A fitted model's guesses for real and hypothetical materials.

| Formula | Space group | System | Functional | Remark | Result |
|---|---|---|---|---|---|
| Ta5N6 | C2/m | - | ML-r2SCAN meta-GGA | - | formation energy per atom -1.24 eV atom⁻¹ |
| potassium selenide K₂Se | No. 186 | - | ML-r2SCAN+rVV10 | - | hole effective mass 5.6 m_e |
| bismuth aluminum sulfide Bi₃AlS₆ | No. 36 | - | ML-r2SCAN+rVV10 | - | bulk elastic modulus 59 GPa |
| monoclinic Nb₂Se(001)/orthorhombic YSi(010) | - | - | ML-r2SCAN+rVV10 | this method failed a lab check | work per unit area to separate the interface into two free surfaces 1.48 J/m^2 |
| gallium hafnium sulfide GaHf₄S₈ | No. 216 | (1 1 0) surface plane | ML-r2SCAN+rVV10 | - | E_surf 0.70 J/m^2 |
| lithium cobalt oxide LiCoO₂ | No. 33 | (1 0 0) surface plane | ML-r2SCAN+U | - | E_surf 0.98 J/m^2 |
| Lu-Hf-In compound LuHf₂In₃ | No. 164 | - | ML-r2SCAN meta-GGA | - | modulus of elasticity in shear 43.3 GPa |
| Ag(100)/ZrNCl monolayer | - | - | ML-r2SCAN+rVV10 with HSE06 band edges | this method failed a lab check | n-SBH 0.11 eV |
| calcium iodide CaI₂ | No. 62 | - | ML-r2SCAN+rVV10 | - | average electron effective mass 0.84 m_e |
| TiN(100)/HfSe₂ monolayer | - | - | ML-r2SCAN+rVV10 with HSE06 band edges | this method failed a lab check | n-SBH 0.14 eV |
| AgCo2O4 | R-3m | - | ML-r2SCAN meta-GGA | - | electronic contribution to the dielectric constant 12.3 |
| Ta-Cu-Al compound Ta₂CuAl₃ | No. 194 | - | ML-r2SCAN meta-GGA | - | plasma frequency 2.70 eV |